Compound	Space group	System	Functional	Surface energy σ [J/m²]
Mn13W2	C2/m	(11-2) surface	ML-r²SCAN	1.96
TlAsHfSe3	Cmcm	(010) surface	ML-r²SCAN	0.13
TiMgB4(001) surface	Cmmm	-	ML-r²SCAN	2.43
SmPdGe3	I4mm	(101) surface	ML-r²SCAN	0.91
La2ZrRe5(0001) surface	R-3m	-	ML-r²SCAN	1.43
GaMoF6(310) surface	Cmmm	-	ML-r2SCAN+U	0.83
Ba3PdSn3(20-3) surface	C2/m	-	ML-r²SCAN	0.47
RbLa2CuS4	Cmcm	(170) surface	ML-r2SCAN+rVV10	0.63